Task: estimate the ML-r2SCAN result for chromium in platinum at 750 K.
Answer: free energy of solute segregation to grain boundaries 0.07 eV

Task: estimate the ML-r2SCAN result for lanthanum in tantalum at 500 K.
Answer: free energy of solute segregation to grain boundaries -1.36 eV

Task: estimate the ML-r2SCAN result for aluminum in tantalum at 900 K.
Answer: free energy of solute segregation to grain boundaries -0.62 eV

Q: What does ML-r2SCAN give for B in Al at 900 K?
A: The free energy of solute segregation to grain boundaries is -0.75 eV.

Q: What does ML-r2SCAN give for tin in aluminum at 900 K?
A: The free energy of solute segregation to grain boundaries is -0.64 eV.

Q: What does ML-r2SCAN give for Li in W at 550 K?
A: The free energy of solute segregation to grain boundaries is -0.83 eV.

Task: estimate the ML-r2SCAN result for bismuth in nickel at 650 K.
Answer: free energy of solute segregation to grain boundaries -1.15 eV

Q: What does ML-r2SCAN give for oxygen in copper at 650 K?
A: The free energy of solute segregation to grain boundaries is -0.83 eV.

Task: estimate the ML-r2SCAN result for technetium in copper at 750 K.
Answer: free energy of solute segregation to grain boundaries -0.29 eV

Q: What does ML-r2SCAN give for rhodium in platinum at 900 K?
A: The free energy of solute segregation to grain boundaries is 0.06 eV.

Q: What does ML-r2SCAN give for cadmium in hexagonal close-packed cobalt at 800 K?
A: The free energy of solute segregation to grain boundaries is -0.58 eV.

Task: estimate the ML-r2SCAN result for cadmium in cobalt at 500 K.
Answer: free energy of solute segregation to grain boundaries -0.68 eV

Q: What does ML-r2SCAN give for Na in Mo at 650 K?
A: The free energy of solute segregation to grain boundaries is -1.14 eV.

Task: estimate the ML-r2SCAN result for palladium in aluminum at 750 K.
Answer: free energy of solute segregation to grain boundaries -0.37 eV

Q: What does ML-r2SCAN give for magnesium in hexagonal close-packed cobalt at 500 K?
A: The free energy of solute segregation to grain boundaries is -0.47 eV.

Task: estimate the ML-r2SCAN result for aluminum in molybdenum at 600 K.
Answer: free energy of solute segregation to grain boundaries -0.24 eV

Task: estimate the ML-r2SCAN result for sulfur in copper at 650 K.
Answer: free energy of solute segregation to grain boundaries -0.97 eV

Q: What does ML-r2SCAN give for strontium in copper at 850 K?
A: The free energy of solute segregation to grain boundaries is -1.93 eV.

Task: estimate the ML-r2SCAN result for fluorine in titanium at 500 K.
Answer: free energy of solute segregation to grain boundaries -0.19 eV

Q: What does ML-r2SCAN give for iridium in aluminum at 800 K?
A: The free energy of solute segregation to grain boundaries is -0.62 eV.

Q: What does ML-r2SCAN give for C in Pd at 550 K?
A: The free energy of solute segregation to grain boundaries is -0.26 eV.

Q: What does ML-r2SCAN give for Cl in W at 500 K?
A: The free energy of solute segregation to grain boundaries is -2.81 eV.

Task: estimate the ML-r2SCAN result for iridium in aluminum at 750 K.
Answer: free energy of solute segregation to grain boundaries -0.62 eV

Task: estimate the ML-r2SCAN result for bromine in copper at 850 K.
Answer: free energy of solute segregation to grain boundaries -1.10 eV

Task: estimate the ML-r2SCAN result for scandium in aluminum at 550 K.
Answer: free energy of solute segregation to grain boundaries -0.38 eV

Q: What does ML-r2SCAN give for vanadium in titanium at 400 K?
A: The free energy of solute segregation to grain boundaries is -0.23 eV.

Task: estimate the ML-r2SCAN result for palladium in iridium at 650 K.
Answer: free energy of solute segregation to grain boundaries -0.34 eV

Task: estimate the ML-r2SCAN result for mercury in nickel at 500 K.
Answer: free energy of solute segregation to grain boundaries -0.81 eV

Q: What does ML-r2SCAN give for nitrogen in tungsten at 850 K?
A: The free energy of solute segregation to grain boundaries is -2.77 eV.

Q: What does ML-r2SCAN give for hydrogen in ruthenium at 500 K?
A: The free energy of solute segregation to grain boundaries is -0.51 eV.

Q: What does ML-r2SCAN give for cadmium in copper at 450 K?
A: The free energy of solute segregation to grain boundaries is -0.52 eV.

Task: estimate the ML-r2SCAN result for thallium in palladium at 450 K.
Answer: free energy of solute segregation to grain boundaries -0.29 eV